Machine-learning estimates, not calculations

crystal & theory & remark & work of separation [J/m²] \\
\hline
rhombohedral Cs$_{2}$O(10$\bar{1}$4) on top of cubic CsF(100) & estimated r2SCAN+rVV10 & - & 0.4 \\
Os(0001) on Pd2Si(10−11) (Fe2P structure) & estimated r2SCAN+rVV10 & this method has passed no lab check, and failed one on pairs that react & 3.6 \\
N-ended Ta$_{2}$N($\bar{1}$2$\bar{1}$1) (ε-Fe2N structure)/Ca(111) interface & estimated r2SCAN+rVV10 & this method has passed no lab check, and failed one on pairs that react & 2 \\
trigonal Sc$_{2}$C(01$\bar{1}$1) on top of hexagonal Ru$_{7}$B$_{3}$(0001) & estimated r2SCAN+rVV10 & - & 4.2 \\
cubic Na$_{2}$S(111) on top of paraelectric BaAl$_{2}$O$_{4}$(0001) & estimated r2SCAN+rVV10 & - & 1.2 \\
α-Ge$_{3}$N$_{4}$(10$\bar{1}$0) on top of tetragonal BiOBr(001) & estimated r2SCAN+rVV10 & - & 0.4 \\
cubic LuRh$_{2}$(100) on top of rhombohedral Bi$_{2}$Te$_{3}$(0001) & estimated r2SCAN+rVV10 & this method failed a lab check: work of separation & 2 \\
bcc Nb(100) on top of α-MoGe$_{2}$(100) & estimated r2SCAN+rVV10 & - & 4.7 \\
orthorhombic Ru$_{2}$Si(001) on top of hexagonal Pt$_{2}$B(0001) & estimated r2SCAN+rVV10 & - & 3.6 \\
rock-salt LiF(100) on top of cubic CoAl$_{2}$O$_{4}$(110) & estimated r2SCAN+rVV10 & - & 0.7 \\
rhombohedral NiS(10$\bar{1}$1) on top of cubic SrZrO$_{3}$(100) & estimated r2SCAN+rVV10 & this method failed a lab check: work of separation & 0.8 \\
tetragonal Sr$_{2}$Nb$_{5}$O$_{9}$(001) on top of cubic GaAs(110) & estimated r2SCAN+rVV10 & this method failed a lab check: work of separation & 0.9 \\
cubic CeO$_{2}$(111) on top of tetragonal CaMoO$_{4}$(112) & estimated r2SCAN+rVV10 & - & 1.4 \\
orthorhombic VB(111) on top of phase III KNO$_{3}$(11$\bar{2}$0) & estimated r2SCAN+rVV10 & this method failed a lab check: work of separation & 1.2 \\
NiAl(110) on WC-ended W2C(110) (ζ-Fe2N structure) & estimated r2SCAN+rVV10 & this method has passed no lab check, and failed one on pairs that react & 3.3 \\
tetragonal ZrAl$_{3}$(101) on top of fcc Au(111) & estimated r2SCAN+rVV10 & - & 3.1 \\
TaN(10$\bar{1}$0) (P$\bar{6}$m2) on top of cubic CaO(100) & estimated r2SCAN+rVV10 & this method failed a lab check: work of separation & 0.7 \\
P21 HfZrO4(001) [ferroelectric hafnia (100)] on Pnnm OsP2(010) & estimated r2SCAN+rVV10 & - & 1.3 \\
TaN-ended TaN(0001) (ε-TaN structure)/CoAl(110) interface & estimated r2SCAN+rVV10 & this method has passed no lab check, and failed one on pairs that react & 2.7 \\
I4/mcm Mo5Si3(110) on I4/mmm Mn2Au(103) & estimated r2SCAN+rVV10 & - & 3.2 \\
Pm-3m Ti3AlC(100) on I4/mmm Mn2Au(001) & estimated r2SCAN+rVV10 & - & 3.2 \\
tetragonal Ti$_{5}$Si$_{4}$(101) on top of B$_{27}$-TiB(001) & estimated r2SCAN+rVV10 & - & 4.2 \\
YB$_{6}$(111) (calcium hexaboride structure)/Mg(0001) interface & estimated r2SCAN+rVV10 & this method has passed no lab check, and failed one on pairs that react & 1.2 \\
cubic ScPt(110) on top of hexagonal Be(0001) & estimated r2SCAN+rVV10 & - & 2.8 \\
hexagonal LaCu$_{2}$(10$\bar{1}$1) on top of L10 NbIr(100) & estimated r2SCAN+rVV10 & - & 3.8 \\
hexagonal InN(11$\bar{2}$0) on top of cubic CaSe(100) & estimated r2SCAN+rVV10 & - & 1.8 \\
hexagonal YGa$_{2}$(0001) on top of hexagonal SrIn$_{2}$P$_{2}$(0001) & estimated r2SCAN+rVV10 & this method failed a lab check: work of separation & 3 \\
cubic ZrRu(110) on top of cubic GaN(110) & estimated r2SCAN+rVV10 & this method failed a lab check: work of separation & 3.9 \\
C15 YPt$_{2}$(100) on top of rhombohedral SrCeN$_{2}$(10$\bar{1}$4) & estimated r2SCAN+rVV10 & this method failed a lab check: work of separation & 2.1 \\
tetragonal ZnSnP$_{2}$(110) on top of cubic InP(110) & estimated r2SCAN+rVV10 & - & 1.7 \\
rhombohedral LaCuO$_{3}$(01$\bar{1}$2) on top of tetragonal Zr$_{3}$Ge(100) & estimated r2SCAN+rVV10 & - & 8.1 \\
LaOCl(001) (matlockite structure)/Ru(0001) interface & estimated r2SCAN+rVV10 & this method failed a lab check: a work of adhesion's change between two substrates & 0.9 \\